amorphous Ta0.62Si0.18Ti0.11Zr0.09O2.31 / ML-r²SCAN+rVV10 (remark: a learned potential made the glass) / Young's modulus: 89 GPa
amorphous Ge0.07As0.8Sb0.13 / ML-r²SCAN+rVV10 (remark: a learned potential made the glass) / Young's modulus: 31.3 GPa
amorphous Co0.53Zr0.18B0.29 / ML-r²SCAN (remark: a learned potential made the glass; the modulus is about 15% above a fully relaxed glass's) / Young's modulus: 180 GPa
amorphous As0.31Sb0.27Se0.42 / ML-r²SCAN+rVV10 (remark: a learned potential made the glass) / Young's modulus: 20.3 GPa